{"compound": "Al₆Cu₃Bi₂O₁₅", "space_group": "No. 1", "method": "ML-DFT (r2SCAN)", "predicted bandgap energy [eV]": 1.08}